Rough figures, taken from calculations and perturbed at random

Within approximate HSE06, the C_i defect in the first coordination shell of Al substituting for Si in diamond cubic Si (space group Fd-3m) (remark: Al_Si–C_i can rearrange into a lower defect) is found to have a neutral binding energy of 1.76 eV.